Machine-learning estimates, not calculations

| crystal | system | theory | binding energy (positive if they attract) (Fermi level at mid-gap) [eV] |
|---|---|---|---|
| cubic diamond (carbon) | Ga substitutional neighboring an interstitial Fe atom | estimated HSE06 | 1.66 |